ML-r2SCAN+rVV10 with HSE06 band edges predicts that MgB9N(0001) (R-3m) on top of YCuO2(11-20) (P6_3/mmc) has a valence band discontinuity ΔE_v (positive if higher in MgB9N) of 1.10 eV. ML-r2SCAN+rVV10 with HSE06 band edges gives Sr3BiN(110) (Pm-3m) on top of MoS2(0001) (R3m) a valence band discontinuity ΔE_v (positive if higher in Sr3BiN) of 1.11 eV. ML-r2SCAN+rVV10 with HSE06 band edges predicts that Fm-3m SrO(100) on Cmcm BaPdS2(010) has a valence band discontinuity ΔE_v (positive if higher in SrO) of -1.03 eV. ML-r2SCAN+rVV10 with HSE06 band edges gives InSe(0001) (P6_3/mmc) on top of WS2(0001) (R3m) a valence band discontinuity ΔE_v (positive if higher in InSe) of -0.22 eV. ML-r2SCAN+rVV10 with HSE06 band edges predicts that SnO2(100) (P4_2/mnm) on top of Ba2ZnN2(001) (I4/mmm) has a valence band discontinuity ΔE_v (positive if higher in SnO2) of -3.07 eV. ML-r2SCAN+rVV10 with HSE06 band edges gives Bi2Al4O9(010) (Pbam) on top of PdP2O6(010) (Pmna) a valence band discontinuity ΔE_v (positive if higher in Bi2Al4O9) of 1.26 eV. ML-r2SCAN+rVV10 with HSE06 band edges predicts that Pnma SrH2(001) on Fm-3m AgBr(111) has a valence band discontinuity ΔE_v (positive if higher in SrH2) of -0.51 eV. ML-r2SCAN+rVV10 with HSE06 band edges gives Pmc21 ScAlN2(010) [wurtzite (10-10)] on Pnma LaYO3(100) a valence band discontinuity ΔE_v (positive if higher in ScAlN2) of 1.92 eV.